Properties predicted by machine learning.

We ran ML-HSE06+D3 on Ga16Mn2O24Se3S (Cm) and found that its estimated band gap is 2.14 eV. When ScHfTa2Nb2O3N7 (#5) is calculated with ML-r2SCAN, the estimated band gap is 1.79 eV. When a neutral O vacancy defect in NiHf2O6 (#150) (O-rich conditions) is calculated with ML-r2SCAN+U, the formation energy is 2.19 eV. When La5ZnAl2 (#140) is calculated with ML-r2SCAN, the plasma frequency is 1.99 eV. We ran ML-r2SCAN on Sr8Ca2Sc14Ti7N30 (I-42m) and found that its electronic permittivity is 7.29. We ran ML-r2SCAN on Y25Zr3Ta2 (P4/mbm) and found that its plasma frequency is 1.45 eV. When In on O's site in SnHAsO4 (P21/c) is calculated with ML-r2SCAN+rVV10 with HSE06 band edges (remark: further charges may be stable), the transition level above valence band (0/-1) is 2.18 eV. When Zr5Rh6Pd (#65) is calculated with ML-r2SCAN, the shear modulus is 49.0 GPa.